# Values estimated by a neural network (not simulated directly)

ML-r2SCAN+rVV10 gives Ca (001) on top of GaN (11−20) (wurtzite type) (remark: this method failed a lab check) a contact angle of 2 degrees.
ML-r2SCAN+rVV10 predicts that Y (0001) on top of Ta-terminated TaN (10−11) (tungsten carbide structure) (remark: this method failed a lab check) has a contact angle of 0 degrees.
ML-r2SCAN+rVV10 gives CuAu (101) on top of ZnO (11−20) (wurtzite type) (remark: this method failed a lab check) a contact angle of 96 degrees.
ML-r2SCAN+rVV10 predicts that Ag(001) on Mg-ended KMgF3(001) (cubic perovskite structure) (remark: this method failed a lab check) has a contact angle of 129 degrees.
ML-r2SCAN+rVV10 predicts that Sb (0001) on top of YVO4 (100) (zircon type) (remark: this method failed a lab check) has a contact angle of 87 degrees.
ML-r2SCAN+rVV10 gives Ta (110) on top of Na2O (111) (antifluorite type) (remark: this method failed a lab check) a contact angle of 142 degrees.
ML-r2SCAN+rVV10 predicts that Al3Sc (111) on top of ZnTiO3 (0001) (ilmenite type) (remark: this method failed a lab check) has a contact angle of 91 degrees.
ML-r2SCAN+rVV10 predicts that CuZn(110) on YAlO3(100) (orthorhombic perovskite structure) (remark: this method failed a lab check) has a contact angle of 108 degrees.
ML-r2SCAN+rVV10 predicts that Mo (110) on top of Y2O3 (110) (bixbyite type) (remark: this method failed a lab check) has a contact angle of 124 degrees.
ML-r2SCAN+rVV10 predicts that TiN (001) on top of ZnGa2O4 (001) (spinel type) (remark: this method failed a lab check) has a contact angle of 91 degrees.
ML-r2SCAN+rVV10 predicts that AgMg (110) on top of Ca-terminated CaZrO3 (010) (orthorhombic perovskite type) (remark: this method failed a lab check) has a contact angle of 93 degrees.
ML-r2SCAN+rVV10 predicts that Pt3Sn(111) on PtSi(111) (MnP structure) (remark: this method failed a lab check) has a contact angle of 46 degrees.